Calculated results with some random noise added

formula, system, method, energy of the +2/0 transition above the valence band top [eV]
ferroelectric orthorhombic HfO2, interstitial O atom directly beside an extra O atom between lattice sites, approximate HSE06, 0.75